Estimated by a model fitted to DFT

Q: What does surrogate DFT-HSE06 give for a nearest-neighbor Nb_Ga–Be_Ga pair in InGaZnO4 (space group P2/m, #10) (an ordered alloy)?
A: The pair binding energy (positive means attraction) for (Be_Ga–Nb_Ga)^• formed from Be_Ga′ + Nb_Ga^•• is 0.98 eV.

Task: estimate the ML-estimated DFT-HSE06 result for a nearest-neighbor F_i–V_Zn pair in wurtzite ZnO (space group P63mc, #186).
Answer: pair binding energy (positive means attraction) for (V_Zn–F_i)′′′ formed from V_Zn′′ + F_i′ -0.49 eV

Task: estimate the ML-estimated DFT-HSE06 result for Sc on Hf's site next to Te on O's site in monoclinic HfO2 (space group P21/c).
Answer: pair binding energy (positive means attraction) for neutral pair from neutral constituents 2.12 eV

Q: What does estimated DFT-HSE06 give for a nearest-neighbor V_Ga–V_Ga pair in wurtzite GaN (space group P63mc, #186)?
A: The pair binding energy (positive means attraction) for (V_Ga–V_Ga)^× formed from V_Ga^× + V_Ga^× is 1.22 eV.

Q: What does surrogate DFT-HSE06 give for a nearest-neighbor O_i–Cu_In pair in bixbyite In2O3?
A: The pair binding energy (positive means attraction) for (Cu_In–O_i)^• formed from Cu_In^× + O_i^• is 1.27 eV.

Q: What does ML-estimated DFT-HSE06 give for interstitial Fe next to interstitial Ni in diamond cubic Si (space group Fd-3m)?
A: The pair binding energy (positive means attraction) for neutral pair from neutral constituents is 0.18 eV.

Task: estimate the surrogate DFT-HSE06 result for a nearest-neighbor Fe_i–As_C pair in 4H-SiC.
Answer: pair binding energy (positive means attraction) for neutral pair from neutral constituents 0.13 eV

Q: What does ML-predicted DFT-HSE06 give for a nearest-neighbor Zn_Ge–C_Ge pair in Ge-I?
A: The pair binding energy (positive means attraction) for (C_Ge–Zn_Ge)′′ formed from C_Ge^× + Zn_Ge′′ is 0.4 eV.

Task: estimate the ML-estimated DFT-HSE06 result for a nearest-neighbor C_i–Mg_Si pair in α-quartz SiO2 (space group P3221, #154).
Answer: pair binding energy (positive means attraction) for (Mg_Si–C_i)′′ formed from Mg_Si′′ + C_i^× 0.6 eV

Task: estimate the ML-estimated DFT-HSE06 result for a nearest-neighbor O_i–V_N pair in beta-Si3N4.
Answer: pair binding energy (positive means attraction) for Fermi level at the conduction band minimum -0.73 eV